Surrogate-model predictions

We ran ML-predicted r²SCAN+rVV10 on a film of cubic lanthanum(111) on molybdenum phosphide (10$\bar{1}$1) and found that its work of separation is 3.21 J/m².

We ran ML-predicted r²SCAN+rVV10 on I4/mmm Bi2O2Se(101) on I-42d ZnGeP2(110) and found that its work of separation is 0.47 J/m².

When a film of NdCd(110) on indium(I) iodide (001) is calculated with ML-predicted r²SCAN+rVV10 (remark: this method failed a lab check: work of separation), the work of separation is 1.13 J/m².

When a film of ScRh$_{3}$(100) on ErMg(111) is calculated with ML-predicted r²SCAN+rVV10, the work of separation is 4.07 J/m².

We ran ML-predicted r²SCAN+rVV10 on a film of hexagonal lanthanum(0001) on lutetium nitride (100) (remark: this method failed a lab check: work of separation) and found that its work of separation is 1.49 J/m².

We ran ML-predicted r²SCAN+rVV10 on a film of scandium monosilicide (010) on lithium zinc phosphide (110) (remark: this method failed a lab check: work of separation) and found that its work of separation is 1.59 J/m².

We ran ML-predicted r²SCAN+rVV10 on a film of VTc(110) on indium arsenide (110) (remark: this method failed a lab check: work of separation) and found that its work of separation is 2.59 J/m².

When a film of hafnium disulfide (0001) on BaHfN$_{2}$(001) is calculated with ML-predicted r²SCAN+rVV10, the work of separation is 0.74 J/m².

When a film of manganese sulfide (100) on rhombohedral lanthanum aluminate (10$\bar{1}$4) is calculated with ML-predicted r²SCAN+rVV10, the work of separation is 1.08 J/m².

We ran ML-predicted r²SCAN+rVV10 on P213 RuSi(100) on Fm-3m LiI(100) and found that its work of separation is 0.69 J/m².

When a film of tin(100) on InGaP$_{2}$(001) [zincblende (100)] is calculated with ML-predicted r²SCAN+rVV10 (remark: this method failed a lab check: work of separation), the work of separation is 0.82 J/m².

We ran ML-predicted r²SCAN+rVV10 on a film of yttrium monosilicide (010) on SiGe(110) (remark: this method failed a lab check: work of separation) and found that its work of separation is 2.09 J/m².

When P4/mmm MnIr(101) on P63/mmc Re(10-11) is calculated with ML-predicted r²SCAN+rVV10, the work of separation is 4.99 J/m².

When R32 Ni3Se2(10-11) on P6/mmm NbAu2(11-20) is calculated with ML-predicted r²SCAN+rVV10, the work of separation is 2.13 J/m².

We ran ML-predicted r²SCAN+rVV10 on a film of holmium(0001) on tetragonal hafnium oxide (101) (remark: this method failed a lab check: work of separation) and found that its work of separation is 2.22 J/m².

When a rhodium(111)/Nb-ended 211 MAX-structured Nb$_{2}$AlC(0001) stack is calculated with ML-predicted r²SCAN+rVV10 (remark: this method has passed no lab check, and failed one on pairs that react), the work of separation is 6.07 J/m².

When a film of titanium trialuminide (101) on yttrium tantalate (010) is calculated with ML-predicted r²SCAN+rVV10 (remark: this method failed a lab check: work of separation), the work of separation is 1.43 J/m².

When an osmium(0001)/Ca-ended orthorhombic perovskite-structured calcium stannate (010) stack is calculated with ML-predicted r²SCAN+rVV10 (remark: this method failed a lab check: a work of adhesion's change between two substrates), the work of separation is 1.03 J/m².

When a film of TbZn(110) on iridium(111) is calculated with ML-predicted r²SCAN+rVV10, the work of separation is 4.29 J/m².

We ran ML-predicted r²SCAN+rVV10 on TiAl(101) on W-ended WC(0001) (tungsten carbide structure) (remark: this method has passed no lab check, and failed one on pairs that react) and found that its work of separation is 4.6 J/m².

We ran ML-predicted r²SCAN+rVV10 on a film of Zr$_{5}$Te$_{4}$(100) on titanium(10$\bar{1}$1) and found that its work of separation is 1.85 J/m².

When a film of niobium digermanide (10$\bar{1}$0) on Ca$_{4}$Sb$_{2}$O(001) is calculated with ML-predicted r²SCAN+rVV10 (remark: this method failed a lab check: work of separation), the work of separation is 1.15 J/m².

We ran ML-predicted r²SCAN+rVV10 on a film of Sr$_{3}$Sn$_{2}$O$_{7}$(100) on ilmenite-type calcium stannate (01$\bar{1}$2) and found that its work of separation is 2.03 J/m².

When RbLaS2(0001)/Ag5SbS4(110) is calculated with ML-predicted r²SCAN+rVV10, the work of separation is 0.31 J/m².